Rough figures, taken from calculations and perturbed at random

Compound	Symmetry	Case	Functional	Remark	Transition level (2+/0) above E$_{v}$ [eV]
monoclinic HfO2	P21/c	Ca on Hf's site next to a vacancy of O	approximate HSE	the host may rearrange around Ca_Hf–v_O(+2); a lower state of Ca_Hf–v_O(+2) may be missing	0.38